# Machine-learning estimates (not simulated directly)

Q: What does ML-DFT (r2SCAN) give for Ac3 Al4 La1 O12 (space group No. 166)?
A: The estimated band gap with spin-orbit coupling is 4.44 eV.

Task: estimate the ML-DFT (r2SCAN) result for Ge1 In2 Lu6 Se3 (space group No. 111).
Answer: estimated band gap with spin-orbit coupling 0.00 eV